Estimates, from a fitted model

# ML-estimated band gap E_g [electronvolts]; ML-estimated thermal conductivity κ [W/(m K)]; ML-estimated energy of formation [eV/atom]
NiO0.986S0.014: 3.71 23.6 -1.25
Ge1.6Si0.4S3: 2.58 1.98 -0.49
CaCe2CdSe5: 1.98 1.01 -1.89
Al0.91Ga0.09Sb0.441As0.559: 1.58 10.5 -0.42
Ca0.62Fe0.38SiN2 [Pna2_1]: 2.45 7.5 -1.28
La4Si3S6O6: 4.22 2.18 -2.74
Eu2CuS3: 1.62 1.60 -1.83
Cs2La2Ge4Te7Se: 0.92 0.434 -0.89
Li0.9Na0.1IO4: 3.43 2.64 -0.76
Co0.92Cs0.08P2: 0.36 14.4 -0.48
Co2IBrO2: 2.50 3.00 -0.88
ZnInAgSe3: 1.64 0.90 -0.59
Mn2Pb0.95Sr0.05O8 [P31m]: 1.49 2.19 -1.11
Al0.082Ga0.328In0.05B0.54N: 4.44 9.0 -0.93
Li2MnH9: 3.24 3.20 -0.09
Bi0.96Ir0.04B3O6: 4.09 3.19 -2.30